Predictions of a model fitted to DFT for real and hypothetical materials (not calculations):

GaAs₀.₉₃₇₅P₀.₀₆₂₅/ZnSe₀.₁₈₇₅Te₀.₈₁₂₅ heterojunction on InAs(110)
functional: ML-HSE06 + SOC
remark: this method failed a lab check
conduction band offset (ZnSe₀.₁₈₇₅Te₀.₈₁₂₅ relative to GaAs₀.₉₃₇₅P₀.₀₆₂₅): 1.23 eV

AlAs₀.₃₁₂₅Sb₀.₆₈₇₅/AlAs heterojunction on In₀.₂₅Ga₀.₇₅As(001)
functional: ML-HSE06 + SOC
remark: this method failed a lab check
conduction band offset (AlAs relative to AlAs₀.₃₁₂₅Sb₀.₆₈₇₅): -0.12 eV

In₀.₆₂₅Al₀.₁₂₅Ga₀.₂₅As₀.₁₂₅P₀.₈₇₅/InAs₀.₆₂₅P₀.₃₇₅ heterojunction on GaAs₀.₂₅Sb₀.₇₅(110)
functional: ML-HSE06 + SOC
remark: this method failed a lab check
conduction band offset (InAs₀.₆₂₅P₀.₃₇₅ relative to In₀.₆₂₅Al₀.₁₂₅Ga₀.₂₅As₀.₁₂₅P₀.₈₇₅): -0.19 eV

GaAs0.375Sb0.625/In0.9375Ga0.0625P on InAs(110)
functional: ML-HSE06 + SOC
remark: this method failed a lab check
conduction band offset (In₀.₉₃₇₅Ga₀.₀₆₂₅P relative to GaAs₀.₃₇₅Sb₀.₆₂₅): -0.16 eV

In₀.₂₅Ga₀.₇₅As/GaAs₀.₈₁₂₅Sb₀.₁₈₇₅ heterojunction on In₀.₂₅Ga₀.₇₅As(001)
functional: ML-HSE06 + SOC
remark: this method failed a lab check
conduction band offset (GaAs₀.₈₁₂₅Sb₀.₁₈₇₅ relative to In₀.₂₅Ga₀.₇₅As): 0.20 eV

In₀.₅₆₂₅Al₀.₀₆₂₅Ga₀.₃₇₅As/GaP₀.₃₁₂₅Sb₀.₆₈₇₅ heterojunction on ZnTe(001)
functional: ML-HSE06 + SOC
remark: this method failed a lab check
conduction band offset (GaP₀.₃₁₂₅Sb₀.₆₈₇₅ relative to In₀.₅₆₂₅Al₀.₀₆₂₅Ga₀.₃₇₅As): 0.57 eV

In₀.₀₆₂₅Ga₀.₉₃₇₅Sb/In₀.₀₆₂₅Al₀.₉₃₇₅As heterojunction on GaSb(001)
functional: ML-HSE06 + SOC
remark: this method failed a lab check
conduction band offset (In₀.₀₆₂₅Al₀.₉₃₇₅As relative to In₀.₀₆₂₅Ga₀.₉₃₇₅Sb): -0.06 eV

In0.125Al0.125Ga0.75As0.375P0.625/Hg0.0625Zn0.9375S0.5625Te0.4375 on GaAs(110)
functional: ML-HSE06 + SOC
remark: this method failed a lab check
conduction band offset (Hg₀.₀₆₂₅Zn₀.₉₃₇₅S₀.₅₆₂₅Te₀.₄₃₇₅ relative to In₀.₁₂₅Al₀.₁₂₅Ga₀.₇₅As₀.₃₇₅P₀.₆₂₅): -0.01 eV

GaN/Cd₀.₁₂₅Zn₀.₈₇₅O heterojunction on AlN(0001)
functional: ML-HSE06 + SOC
remark: this method failed a lab check
conduction band offset (Cd₀.₁₂₅Zn₀.₈₇₅O relative to GaN): -0.75 eV

GaP/AlAs on GaP(110)
functional: ML-HSE06 + SOC
remark: this method failed a lab check
conduction band offset (AlAs relative to GaP): -0.67 eV

AlP0.5Sb0.5/In0.25Ga0.75As0.8125Sb0.1875 on InAs(001)
functional: ML-HSE06 + SOC
remark: this method failed a lab check
conduction band offset (In₀.₂₅Ga₀.₇₅As₀.₈₁₂₅Sb₀.₁₈₇₅ relative to AlP₀.₅Sb₀.₅): -0.60 eV

Al₀.₆₈₇₅Ga₀.₃₁₂₅As/Ge₀.₉₃₇₅Sn₀.₀₆₂₅ heterojunction on Si₀.₅Ge₀.₅(001)
functional: ML-HSE06 + SOC
remark: this method failed a lab check
conduction band offset (Ge₀.₉₃₇₅Sn₀.₀₆₂₅ relative to Al₀.₆₈₇₅Ga₀.₃₁₂₅As): -0.08 eV

In₀.₂₅Ga₀.₇₅Sb/InAs heterojunction on InAs(001)
functional: ML-HSE06 + SOC
remark: this method failed a lab check
conduction band offset (InAs relative to In₀.₂₅Ga₀.₇₅Sb): -0.81 eV

In0.0625Al0.75Ga0.1875Sb/Al0.8125Ga0.1875Sb on InP(001)
functional: ML-HSE06 + SOC
remark: this method failed a lab check
conduction band offset (Al₀.₈₁₂₅Ga₀.₁₈₇₅Sb relative to In₀.₀₆₂₅Al₀.₇₅Ga₀.₁₈₇₅Sb): -0.01 eV

In0.4375Al0.5Ga0.0625As0.75Sb0.25/Zn0.0625Cd0.9375Se on GaSb(001)
functional: ML-HSE06 + SOC
remark: this method failed a lab check
conduction band offset (Zn₀.₀₆₂₅Cd₀.₉₃₇₅Se relative to In₀.₄₃₇₅Al₀.₅Ga₀.₀₆₂₅As₀.₇₅Sb₀.₂₅): -0.42 eV

InP₀.₄₃₇₅Sb₀.₅₆₂₅/Al₀.₃₇₅Ga₀.₆₂₅Sb heterojunction on GaSb(001)
functional: ML-HSE06 + SOC
remark: this method failed a lab check
conduction band offset (Al₀.₃₇₅Ga₀.₆₂₅Sb relative to InP₀.₄₃₇₅Sb₀.₅₆₂₅): 0.74 eV

In0.75Ga0.25As/In0.6875Al0.3125As0.125P0.875 on In0.0625Al0.9375Sb(001)
functional: ML-HSE06 + SOC
remark: this method failed a lab check
conduction band offset (In₀.₆₈₇₅Al₀.₃₁₂₅As₀.₁₂₅P₀.₈₇₅ relative to In₀.₇₅Ga₀.₂₅As): 0.73 eV

In0.875Al0.125As0.1875P0.8125/InAs0.1875P0.8125 on InP(110)
functional: ML-HSE06 + SOC
remark: this method failed a lab check
conduction band offset (InAs₀.₁₈₇₅P₀.₈₁₂₅ relative to In₀.₈₇₅Al₀.₁₂₅As₀.₁₈₇₅P₀.₈₁₂₅): -0.13 eV

In₀.₅₆₂₅Al₀.₀₆₂₅Ga₀.₃₇₅As/Al₀.₀₆₂₅Ga₀.₉₃₇₅Sb heterojunction on AlAs₀.₅₅Sb₀.₄₅(001)
functional: ML-HSE06 + SOC
remark: this method failed a lab check
conduction band offset (Al₀.₀₆₂₅Ga₀.₉₃₇₅Sb relative to In₀.₅₆₂₅Al₀.₀₆₂₅Ga₀.₃₇₅As): 0.83 eV

In₀.₄₃₇₅Al₀.₅₆₂₅As₀.₂₅P₀.₇₅/Zn₀.₈₇₅Mg₀.₁₂₅Se heterojunction on In₀.₃₁₂₅Ga₀.₆₈₇₅As(110)
functional: ML-HSE06 + SOC
remark: this method failed a lab check
conduction band offset (Zn₀.₈₇₅Mg₀.₁₂₅Se relative to In₀.₄₃₇₅Al₀.₅₆₂₅As₀.₂₅P₀.₇₅): -0.29 eV

In₀.₄₃₇₅Al₀.₅₆₂₅As/In₀.₁₂₅Al₀.₈₇₅As₀.₄₃₇₅Sb₀.₅₆₂₅ heterojunction on GaAs(110)
functional: ML-HSE06 + SOC
remark: this method failed a lab check
conduction band offset (In₀.₁₂₅Al₀.₈₇₅As₀.₄₃₇₅Sb₀.₅₆₂₅ relative to In₀.₄₃₇₅Al₀.₅₆₂₅As): -0.14 eV

In₀.₁₈₇₅Ga₀.₈₁₂₅As₀.₆₂₅Sb₀.₃₇₅/In₀.₆₈₇₅Ga₀.₃₁₂₅As heterojunction on GaAs₀.₇₅P₀.₂₅(001)
functional: ML-HSE06 + SOC
remark: this method failed a lab check
conduction band offset (In₀.₆₈₇₅Ga₀.₃₁₂₅As relative to In₀.₁₈₇₅Ga₀.₈₁₂₅As₀.₆₂₅Sb₀.₃₇₅): -0.48 eV

In₀.₂₅Al₀.₅₆₂₅Ga₀.₁₈₇₅As/In₀.₁₈₇₅Al₀.₈₁₂₅As₀.₉₃₇₅Sb₀.₀₆₂₅ heterojunction on In₀.₁₇₅Ga₀.₈₂₅As(001)
functional: ML-HSE06 + SOC
remark: this method failed a lab check
conduction band offset (In₀.₁₈₇₅Al₀.₈₁₂₅As₀.₉₃₇₅Sb₀.₀₆₂₅ relative to In₀.₂₅Al₀.₅₆₂₅Ga₀.₁₈₇₅As): 0.00 eV

Cd₀.₃₇₅Mg₀.₆₂₅S₀.₁₈₇₅Te₀.₈₁₂₅/CdTe heterojunction on ZnS(110)
functional: ML-HSE06 + SOC
remark: this method failed a lab check
conduction band offset (CdTe relative to Cd₀.₃₇₅Mg₀.₆₂₅S₀.₁₈₇₅Te₀.₈₁₂₅): -0.22 eV